Estimates from a network trained on simulations for real and hypothetical materials (not calculations):

Within ML-r²SCAN, Na1 Np1 O6 Ra2 (Fm-3m, No. 225) is found to have a conduction-band effective mass of 38 m0.
B1 O3 Y1 (C2/c, No. 15) was studied in ML-r2SCAN+U, where its conduction-band effective mass equals 2.10 m0.